Machine-learning estimates for materials that may not exist (not first-principles results)

crystal	symmetry	theory	average Drude plasma frequency [eV]
Ca3Pd2Pt	Cmmm	ML-r2SCAN, from the Fermi surface	3.87